Estimates for ideal, clean interfaces

## P21/c MoO2(010) on P63/mmc K3P(10-10)
surrogate r2SCAN+rVV10 results
remark: this method failed a lab check: work of separation
work of separation: 0.97 J/m²

## cubic TiIr₃(110) deposited on tetragonal ZnGa₂Se₄(100)
surrogate r2SCAN+rVV10 results
remark: this method failed a lab check: work of separation
work of separation: 1.93 J/m²

## tetragonal Pa(101) deposited on rhombohedral CaMgC₂O₆(101̄4)
surrogate r2SCAN+rVV10 results
remark: this method failed a lab check: work of separation
work of separation: 0.96 J/m²

## tetragonal Hf₃Te₂(001) deposited on monoclinic As₂Te₃(201)
surrogate r2SCAN+rVV10 results
remark: this method failed a lab check: work of separation
work of separation: 0.26 J/m²

## Pm-3m Sc3InN(111) on P63mc GaN(0001)A
surrogate r2SCAN+rVV10 results
remark: this method failed a lab check: work of separation
work of separation: 4.56 J/m²

## Si₂N₂O(110) covered by Ru(0001)
surrogate r2SCAN+rVV10 results
remark: this method failed its lab check
work of separation: 2.14 J/m²

## hexagonal CdSe(101̄0) deposited on cubic SrZrO₃(100)
surrogate r2SCAN+rVV10 results
work of separation: 0.8 J/m²

## orthorhombic ZrSi₂(010) deposited on hexagonal CdSe(112̄0)
surrogate r2SCAN+rVV10 results
remark: this method failed a lab check: work of separation
work of separation: 1.59 J/m²

## I4/mcm Hf2Ge(112) on R-3m B6As(0001)
surrogate r2SCAN+rVV10 results
remark: this method failed a lab check: work of separation
work of separation: 3.94 J/m²

## cubic NdZn(111) deposited on cubic NbC(100)
surrogate r2SCAN+rVV10 results
work of separation: 2.09 J/m²

## tetragonal TaNi₂(110) deposited on orthorhombic ZrPtGe(001)
surrogate r2SCAN+rVV10 results
work of separation: 4.04 J/m²

## Cu₂O(111) covered by TiN(001)
surrogate r2SCAN+rVV10 results
remark: this method failed a lab check: a work of adhesion's change between two substrates
work of separation: 1.47 J/m²

## I4/mmm Pt2Si(101) on P63/mcm Zr5Ge3(0001)
surrogate r2SCAN+rVV10 results
work of separation: 3.39 J/m²

## hexagonal NbGe₂(101̄0) deposited on rhombohedral RbLuSe₂(101̄1)
surrogate r2SCAN+rVV10 results
remark: this method failed a lab check: work of separation
work of separation: 0.88 J/m²

## TiB(101) covered by Pt(001)
surrogate r2SCAN+rVV10 results
remark: this method has passed no lab check, and failed one on pairs that react
work of separation: 5.15 J/m²

## rutile-type SiO₂(110) covered by Ta(110)
surrogate r2SCAN+rVV10 results
remark: this method failed a lab check: a work of adhesion's change between two substrates
work of separation: 1.72 J/m²

## monoclinic HfS₃(001) deposited on cubic Ca₂Ta₂O₇(110)
surrogate r2SCAN+rVV10 results
work of separation: 0.3 J/m²

## hexagonal Ti(0001) deposited on cubic VIr₃(111)
surrogate r2SCAN+rVV10 results
work of separation: 5.8 J/m²

## Fm-3m ScS(100) on Fm-3m HfN(100)
surrogate r2SCAN+rVV10 results
work of separation: 0.94 J/m²

## cubic Cu(100) deposited on hexagonal ZrB₂(112̄0)
surrogate r2SCAN+rVV10 results
work of separation: 3.64 J/m²

## hexagonal NbN(101̄1) deposited on monoclinic CuAl(101̄)
surrogate r2SCAN+rVV10 results
work of separation: 3.03 J/m²

## tetragonal MnPt(110) deposited on cubic ZnSe(110)
surrogate r2SCAN+rVV10 results
remark: this method failed a lab check: work of separation
work of separation: 1.34 J/m²

## hexagonal La(0001) deposited on tetragonal CuGaS₂(110)
surrogate r2SCAN+rVV10 results
remark: this method failed a lab check: work of separation
work of separation: 2.02 J/m²

## Im-3m Mo(110) on Fm-3m Co2MnAl(100)
surrogate r2SCAN+rVV10 results
work of separation: 4.91 J/m²

## hexagonal Os(0001) deposited on hexagonal NiAs(101̄1)
surrogate r2SCAN+rVV10 results
work of separation: 3.4 J/m²

## tetragonal NbRu(110) deposited on SiO₂(101) [P4₁2₁2]
surrogate r2SCAN+rVV10 results
remark: this method failed a lab check: work of separation
work of separation: 2.93 J/m²

## tetragonal YB₄(100) deposited on cubic Ta(111)
surrogate r2SCAN+rVV10 results
work of separation: 3.34 J/m²

## hexagonal LaCu₂(101̄0) deposited on cubic CsBr(110)
surrogate r2SCAN+rVV10 results
remark: this method failed a lab check: work of separation
work of separation: 0.51 J/m²

## hexagonal MoTe₂(0001) deposited on rhombohedral RbSmS₂(112̄0)
surrogate r2SCAN+rVV10 results
work of separation: 0.32 J/m²

## monoclinic Co₂Al₉(001) deposited on orthorhombic Ag₃Sn(001)
surrogate r2SCAN+rVV10 results
work of separation: 1.94 J/m²

## cubic Cu₃Au(111) deposited on rhombohedral CdCN₂(011̄2)
surrogate r2SCAN+rVV10 results
remark: this method failed a lab check: work of separation
work of separation: 0.86 J/m²

## tetragonal Hf₂Ge(101) deposited on hexagonal Mg(0001)
surrogate r2SCAN+rVV10 results
work of separation: 1.79 J/m²